1. triclinic Cs2U2W2O13 (P-1, #2), (112)-oriented surface: ML-RPBE E_ads(O) from RPBE 3.2 eV
2. amorphous Si-Al-O-N (cation ratio Si:Al = 67:33, N/(N+O) = 0.09): ML-r2SCAN meta-GGA (remark: a learned potential made the glass) static relative permittivity εr 5.3
3. rhombohedral Sn3Ge19Si4 (R3, #146): ML-r2SCAN meta-GGA electron effective mass m* 0.16 m_e
4. Ge6W8Mo3As6Te6Se2S14 (P3): ML-r2SCAN+rVV10 formation energy -0.6 eV/atom
5. amorphous Si47La38Ta15 oxide: ML-r2SCAN meta-GGA (remark: a learned potential made the glass) predicted Eg including tail states 4.3 eV
6. tetragonal magnesium thioaluminate (I-4, #82), (213)-oriented surface: ML-r2SCAN meta-GGA surface formation energy 0.8 J/m^2
7. rhombohedral Ti2V2W3 (R-3m, #166), (11-26)-oriented surface: ML-r2SCAN meta-GGA work function Φ 3.8 eV
8. In0.1875Al0.8125P/AlAs0.6875P0.3125 on In0.25Al0.75As(001): ML-HSE06 + SOC (remark: this method failed a lab check) valence band offset of In0.1875Al0.8125P with respect to AlAs0.6875P0.3125 -0.2 eV
9. rhombohedral RbYbO2 (R-3m, #166): ML-r2SCAN meta-GGA predicted Eg 0.6 eV
10. monoclinic Li2Fe2NbO6 (C2/m, #12): ML-r2SCAN+U hole mass 11 m_e
11. MgAg/Cd2SeTe(001) metal-semiconductor junction: ML-r2SCAN with HSE06 band edges (remark: this method failed a lab check) ΦBn -0.2 eV
12. orthorhombic Pt3V2Se8 (Pbam, #55): ML-HSE06 with spin-orbit coupling where it matters, averaged at 300 K, over all directions avg. mh* at the HSE06 level 1.3 m_e
13. orthorhombic CuAuIn2S4 (Fmm2, #42), F_S center, in the growth that favours it most: ML-r2SCAN with HSE06 band edges (remark: further charges may be stable) formation energy for EF in the middle of the band gap 1.0 eV
14. tetragonal BaRa14Dy14P2O41 (P4/nmm, #129): ML-HSE06 hybrid DFT optical permittivity ε_opt 3.8
15. a-O40Si34H17N9 (2.500 g/cc): ML-r2SCAN meta-GGA (remark: a learned potential made the glass) static relative permittivity εr 4.6
16. a-Si0.85Y0.15O1.68N0.17: an ML model of a learned potential density (d) 2.7 g/cm3